However they are worded, all statements below give machine-learned estimates of the named method's results, not calculations or measurements. Some random noise has been added.

For a single N atom replacing As immediately neighbouring one La atom in place of a host B atom in BAs (F-43m), the ML-HSE06 binding energy (neutral pair relative to its separate neutral parts, positive if bound) is about 3.1 eV.
As for a complex of the Co_i defect and La occupying one In site at nearest-neighbour separation in zinc-blende InP, the pair binding strength (energy by which the neutral pair lies below its separate neutral constituents) with ML-HSE06 comes out at 0.3 eV.
The entry for an extra Co atom between lattice sites next to one Sb atom in place of a host Hf atom in hafnon, HfSiO4 records the ML-HSE06 association energy (energy released on pairing, with all species neutral) as 1.68 eV.
Within ML-HSE06, the binding energy (cost of moving the two defects far apart, all species neutral) for a vacancy on the O sublattice paired with Sc at an interstitial site at nearest-neighbour distance in Al2O3 (C2/m) comes to 2.3 eV.
The ML-HSE06 functional places the neutral-pair binding energy for the N monovacancy directly beside La on the Si sublattice in orthorhombic Si2N2O at about 3.5 eV.
In the case of Hf on the In sublattice immediately neighbouring substitutional C on the Ga site in InGaAs2, the defect-pair binding energy (all species neutral, positive for attraction) from ML-HSE06 is about 0.29 eV.
The ML-HSE06 data give the binding energy (drop in energy from two distant neutral defects to one neutral pair) for Mn at a site normally held by W adjacent to N substituting for S in monolayer WS2 as about 1.2 eV.
